Estimated by a model fitted to DFT

compound; method; remark; W_sep [J m⁻²]
marcasite-type NiSb2 (010) deposited on cubic antiperovskite K3AuO (110); surrogate r2SCAN+rVV10; this method failed a lab check: work of separation; 0.6
Fm-3m TiN(100) on Fm-3m CaO(100); surrogate r2SCAN+rVV10; this method failed a lab check: work of separation; 0.69
cubic ScAl3 (111) deposited on orthorhombic Ni3B (010); surrogate r2SCAN+rVV10; -; 4.61
tetragonal MoSi2 (001) deposited on monoclinic LuNbO4 (010); surrogate r2SCAN+rVV10; this method failed a lab check: work of separation; 1.11
P6/mmm ScB2(0001) on P63/mmc Zr2InN(0001); surrogate r2SCAN+rVV10; -; 7.77
hexagonal Ti (10-11) deposited on hexagonal MgB2 (10-11); surrogate r2SCAN+rVV10; -; 4.01
cubic NdSe (100) deposited on tetragonal BaSe3 (100); surrogate r2SCAN+rVV10; this method failed a lab check: work of separation; 1.4
Fm-3m Th(110) on Fd-3m Lu2Sn2O7(110); surrogate r2SCAN+rVV10; this method failed a lab check: work of separation; 4.51
hexagonal AuSn (10-11) deposited on orthorhombic Ag2GeS3 (110); surrogate r2SCAN+rVV10; this method failed a lab check: work of separation; 0.88
C2/m TaSb2(001) on I4/mmm BaO2(110); surrogate r2SCAN+rVV10; this method failed a lab check: work of separation; 3.75
hexagonal Sr (0001) deposited on trigonal SrMg2Sb2 (10-11); surrogate r2SCAN+rVV10; this method failed a lab check: work of separation; 0.73
hexagonal AuSn (10-11) deposited on cubic NbN (100); surrogate r2SCAN+rVV10; -; 1.59
cubic HoTl (100) deposited on delafossite PtCoO2 (0001); surrogate r2SCAN+rVV10; -; 5.92
F-43m TiNiSn(110) on R-3m RbLaS2(10-14); surrogate r2SCAN+rVV10; -; 1.1
α-Al (111) deposited on oP10-CrB4 (001); surrogate r2SCAN+rVV10; -; 3.22
orthorhombic Ti6Ge5 (010) deposited on L10 NbIr (110); surrogate r2SCAN+rVV10; -; 3.97